Machine-learning estimates for possibly hypothetical materials (not simulated directly)

When Cs₃In₂As₃ in Cmme, No. 67 is calculated with ML-r²SCAN shifted to the HSE06 gap, the birefringence Δn at 589 nm is 0.4.
When BaSr2Ga6Po2Se4S6 in P-1 is calculated with ML-r²SCAN+rVV10 shifted to the HSE06 gap, the birefringence Δn at 589 nm is 0.20.